Machine-learning estimates, not calculations

SiC in F-43m, vacancy-mediated S diffusion, 3C, on C's site, paired with a vacancy of C, charge +1 by estimated HSE06 => migration enthalpy 4.69 eV
HfZrO4 in Pc, interstitial H in the first coordination shell of Zn occupying one Zr site, an ordered alloy by ML-estimated HSE06 (remark: shallow levels aren't counted) => transition level above valence band (0/-1) 0.97 eV
monoclinic HfO2, complex of tungsten replacing a hafnium atom and a copper interstitial by ML-HSE06 => binding energy (positive if they attract) (W_Hf(-1) + Cu_i(+1) → W_Hf–Cu_i(0)) 0.87 eV
θ-Al2O3, complex of Sn replacing an Al atom and a Ti atom occupying an Al site by ML-estimated HSE06 => binding energy of the pair in charge state +1 0.09 eV
Y3Al5O12 in Ia-3d, interstitial Be in charge state +2, garnet by ML-predicted HSE06 => hopping barrier for long-range diffusion 0.9 eV
zinc-blende ZnS, -1 state of vacancy-assisted Hf on Zn sites (with V_Zn) by estimated r2SCAN => rate-limiting migration barrier 1.58 eV
Sc2O3, +4 state of Mn(i), bixbyite by ML-estimated r2SCAN => kinetic barrier to long-range diffusion 1.98 eV
beta-Ga2O3, Ga on O's site next to interstitial F by ML-HSE06 (remark: shallow levels aren't counted) => +2/0 level, VBM-referenced 2.86 eV
ZrO2 in P42/nmc, substitutional C on the O sublattice diffusing with a O vacancy carrying total charge 0, tetragonal by estimated r2SCAN => migration energy 1.51 eV
quartz-type GeO2, extra Ni atom between lattice sites directly beside B on the Ge sublattice by estimated HSE06 => binding energy (positive if they attract) (B_Ge(-1) + Ni_i(+1) → B_Ge–Ni_i(0)) 1.57 eV
Si-I, Se on Si's site next to interstitial Fe by ML-HSE06 (remark: shallow levels aren't counted) => transition level below conduction band (+2/+1) 0.67 eV
diamond (C), nearest-neighbor pair of a N atom at an interstitial site and Al substituting for C by ML-HSE06 => equilibrium binding energy at mid-gap 1.23 eV
β-Si3N4, nearest-neighbor pair of a Mg atom occupying a Si site and C in place of one N atom by ML-estimated HSE06 => charge-conserving binding energy for C_N(+1) + Mg_Si(-1) → C_N–Mg_Si(0) 1.28 eV
α-quartz SiO2, I_O-Zn_Si complex by surrogate HSE06 => reaction energy gain for I_O(+1) + Zn_Si(+1) → I_O–Zn_Si(+2) 4.39 eV
wurtzite BeO in P63mc, 1NN complex of the N_i defect with Hf occupying one Be site by ML-estimated HSE06 => binding energy of the -3 complex 2.15 eV
HfSiO4 in I41/amd, Ge migration by the interstitial mechanism, zircon-type, charge +2 by ML-HSE06 => kinetic barrier to long-range diffusion 0.96 eV
cubic Y2O3 in Ia-3, Ga on the O site paired with a vacancy on the Y site by estimated HSE06 => binding energy (positive if they attract) (Ga_O(+5) + v_Y(-1) → Ga_O–v_Y(+4)) 6.06 eV
wurtzite GaN, S occupying one N site in the first coordination shell of Ta occupying one Ga site by ML-predicted HSE06 => binding energy for S_N(+1) + Ta_Ga(+2) → S_N–Ta_Ga(+3) -1.27 eV
B1 MgO, Ti-on-Mg substitution and substitutional C on the Mg site on neighbouring sites by surrogate HSE06 => energy lowering upon pairing, C_Mg(+1) + Ti_Mg(+1) → C_Mg–Ti_Mg(+2) 1.04 eV
bixbyite In2O3 in Ia-3, Se on the O site next to substitutional Ta on the In sublattice by surrogate HSE06 => fixed-charge binding energy for Se_O(+2) + Ta_In(+2) → Se_O–Ta_In(+4) -1.17 eV
gallium(III) arsenide, vanadium interstitial neighboring a Re dopant on a Ga site by surrogate HSE06 hybrid DFT (remark: shallow levels aren't counted) => charge-state transition level (1+/0) under the CBM 0.42 eV
sphalerite ZnSe, single K interstitial with the Cl interstitial as its nearest neighbour by ML-estimated HSE06 => association energy for Cl_i(-1) + K_i(+1) → Cl_i–K_i(0) 0.62 eV
Ge-I, interstitial Cl atom and substitutional Zn on the Ge site on neighbouring sites by estimated HSE06 => charge-neutral pair binding energy 1.66 eV
2H-MoS2, Ni_Mo-Re_Mo pair by estimated HSE06 => binding energy associated with Ni_Mo(-1) + Re_Mo(+1) → Ni_Mo–Re_Mo(0) 0.42 eV
ZnTe in F-43m, W migration by the vacancy mechanism, zinc-blende, on Zn's site, paired with a vacancy of Zn, charge -2 by ML-predicted r2SCAN => migration barrier 1.67 eV
bulk 2H-WSe2, Ta at a site normally held by W directly beside Na on the W sublattice by ML-estimated HSE06 => binding energy at E_F = the conduction band's bottom -1.12 eV
rutile SnO2 in P42/mnm, nearest-neighbour pair of La occupying one Sn site and the Y_Sn substitutional defect by ML-estimated HSE06 => energy lowering upon pairing, La_Sn(-1) + Y_Sn(-1) → La_Sn–Y_Sn(-2) -0.33 eV
orthorhombic Si2N2O, first-neighbour pair formed by a single Cu interstitial and one Lu atom in place of a host Si atom by ML-predicted HSE06 => energy released by the reaction Lu_Si(0) + Cu_i(+1) → Lu_Si–Cu_i(+1) 1.48 eV